Approximate values from a learned model for possibly hypothetical materials:

When cubic BaZn3Hf4O12 (space group Im-3, cubic) is calculated with ML-r²SCAN, the vibrational free energy at 298 K is 25 meV per atom. We ran ML-r²SCAN on hexagonal Mg2Sc2PaAl2Si4 (space group P-62m, hexagonal) and found that its vibrational free energy at 298 K is 5 meV per atom. We ran ML-r²SCAN on orthorhombic SnSi5 (space group Pbam, orthorhombic) and found that its vibrational free energy at 298 K is 20 meV per atom. We ran ML-r²SCAN on orthorhombic Sr2NiF6 (space group Cmce, orthorhombic) and found that its vibrational free energy at 298 K is 6 meV per atom. When triclinic Ca3In2P4 (space group P1, triclinic) is calculated with ML-r²SCAN, the vibrational free energy at 298 K is -16 meV per atom. When tetragonal Cu5AuZn4 (space group P4/mmm, tetragonal) is calculated with ML-r²SCAN, the vibrational free energy at 298 K is -33 meV per atom. We ran ML-r²SCAN on cubic Sc6Be6N (space group Fd-3m, cubic) and found that its vibrational free energy at 298 K is 39 meV per atom. We ran ML-r²SCAN on trigonal LaB12H12 (space group P31c, trigonal) and found that its vibrational free energy at 298 K is 174 meV per atom. When triclinic BaSrYScAu2 (space group P-1, triclinic) is calculated with ML-r²SCAN, the vibrational free energy at 298 K is -70 meV per atom. When monoclinic Ni7Ga2O10 (space group Cm, monoclinic) is calculated with ML-r2SCAN+U, the vibrational free energy at 298 K is 42 meV per atom. We ran ML-r2SCAN+rVV10 on trigonal BaMg2CaSe4 (space group P-3m1, trigonal) and found that its vibrational free energy at 298 K is -31 meV per atom. We ran ML-r2SCAN+U on triclinic ScVNiSbP3O13 (space group P-1, triclinic) and found that its vibrational free energy at 298 K is 65 meV per atom.